A machine-learned model estimated all of the following values to approximate the stated functional; they are not calculations or measurements. Some random noise has been added.

Property: interface segregation energy (lowest-energy interface site minus semiconductor bulk site); system: the Ti interstitial at the W (bcc)/Ge(001) interface (remark: an idealized interface); ML-r2SCAN value: about -2.7 eV.
As for the nearest-neighbour pair of Pt on the Ti sublattice and a single Se atom replacing O in rutile TiO2 (remark: all defects neutral), the pair binding energy with ML-HSE06 comes out at 1.4 eV.
We consider interstitial Mn and an extra Ru atom between lattice sites on neighbouring sites in monoclinic HfO2, for which the ML-HSE06 binding energy (neutral pair relative to its separate neutral parts, positive if bound) is 0.6 eV.
For the F interstitial at the plane of contact between Mo3Ge and Si(001) (remark: an idealized interface), the segregation energy per dopant atom at the ML-r2SCAN level of theory is about -1.81 eV.
[ML-r2SCAN] The work of separation for the In(101)/polar orthorhombic hafnia-type ZrO2(210) stack with P at 6.9 atoms per nm² between the layers (remark: not checked against measurements) is 0.7 J/m2.
